Estimated by a model fitted to DFT

{"compound": "hexagonal CdSe(0001)B/hexagonal CdS(0001)B", "method": "surrogate r²SCAN+rVV10", "work of separation (WoS) [J m⁻²]": 1.1}
{"compound": "hexagonal Mg(0001)/cubic CoAl(110)", "method": "surrogate r²SCAN+rVV10", "work of separation (WoS) [J m⁻²]": 2.3}
{"compound": "cubic FeNi₃(100)/tetragonal Ni₂B(211)", "method": "surrogate r²SCAN+rVV10", "work of separation (WoS) [J m⁻²]": 4.6}
{"compound": "I41/a SrZnF4(001) on Fm-3m TbN(100)", "method": "surrogate r²SCAN+rVV10", "work of separation (WoS) [J m⁻²]": 1.1}
{"compound": "orthorhombic YScO₃(001)/orthorhombic LaRhO₃(001)", "method": "surrogate r²SCAN+rVV10", "work of separation (WoS) [J m⁻²]": 3.6}
{"compound": "cubic Na₂Se(111)/tetragonal BiOI(001)", "method": "surrogate r²SCAN+rVV10", "work of separation (WoS) [J m⁻²]": 0.3}
{"compound": "P6/mmm LaCu2(0001) on Fddd TiSi2(111)", "method": "surrogate r²SCAN+rVV10", "work of separation (WoS) [J m⁻²]": 2.9}
{"compound": "Pm-3m LaB6(111) on Fm-3m VN(100)", "method": "surrogate r²SCAN+rVV10", "work of separation (WoS) [J m⁻²]": 1.3}
{"compound": "hexagonal ThNi₂(101̄1)/orthorhombic Ir₂Si(001)", "method": "surrogate r²SCAN+rVV10", "work of separation (WoS) [J m⁻²]": 4.2}
{"compound": "Fm-3m MgS(100) on I4/mcm BaTe2(101)", "method": "surrogate r²SCAN+rVV10", "work of separation (WoS) [J m⁻²]": 0.4}
{"compound": "Fm-3m Rb2Se(110) on I41/amd HfSiO4(101)", "method": "surrogate r²SCAN+rVV10", "work of separation (WoS) [J m⁻²]": 1.1}
{"compound": "Cu(001) on Si-ended Ti3SiC2(0001) (312 MAX structure)", "method": "surrogate r²SCAN+rVV10", "remark": "this method has passed no lab check, and failed one on pairs that react", "interfacial cleavage energy [J m⁻²]": 3.4}
{"compound": "P-3m1 Zr5Te6(10-10) on P21/m TaSe3(10-1)", "method": "surrogate r²SCAN+rVV10", "work of separation (WoS) [J m⁻²]": 0.4}
{"compound": "cubic CoGa(110)/tetragonal Zr₃Te(110)", "method": "surrogate r²SCAN+rVV10", "work of separation (WoS) [J m⁻²]": 3.8}
{"compound": "tetragonal CuAl₂(101)/rhombohedral BaSnF₆(011̄2)", "method": "surrogate r²SCAN+rVV10", "remark": "this method failed a lab check: work of separation", "work of separation (WoS) [J m⁻²]": 0.7}
{"compound": "orthorhombic PdGe(101)/tetragonal Nb₃B₂(111)", "method": "surrogate r²SCAN+rVV10", "work of separation (WoS) [J m⁻²]": 3.5}
{"compound": "orthorhombic TiGe₂(001)/cubic ScAl₃(111)", "method": "surrogate r²SCAN+rVV10", "work of separation (WoS) [J m⁻²]": 2.7}
{"compound": "orthorhombic AuSn₄(010)/tetragonal V₈N(100)", "method": "surrogate r²SCAN+rVV10", "work of separation (WoS) [J m⁻²]": 3.2}
{"compound": "cubic Al(111)/cubic ZnS(110)", "method": "surrogate r²SCAN+rVV10", "remark": "this method failed a lab check: work of separation", "work of separation (WoS) [J m⁻²]": 0.5}
{"compound": "cubic LaRu₂(100)/cubic Ti₃AlC(100)", "method": "surrogate r²SCAN+rVV10", "work of separation (WoS) [J m⁻²]": 3.7}
{"compound": "cubic Th(100)/cubic HfO₂(111)", "method": "surrogate r²SCAN+rVV10", "remark": "this method failed a lab check: work of separation", "work of separation (WoS) [J m⁻²]": 1.2}
{"compound": "tetragonal AlInAs₂(001) [zincblende (100)]/cubic AlAs(100)", "method": "surrogate r²SCAN+rVV10", "work of separation (WoS) [J m⁻²]": 1.4}
{"compound": "cubic HoTe(100)/monoclinic ScNbO₄(110)", "method": "surrogate r²SCAN+rVV10", "remark": "this method failed a lab check: work of separation", "work of separation (WoS) [J m⁻²]": 1}
{"compound": "hexagonal Zr₂InN(101̄0)/cubic Ni(111)", "method": "surrogate r²SCAN+rVV10", "work of separation (WoS) [J m⁻²]": 2.5}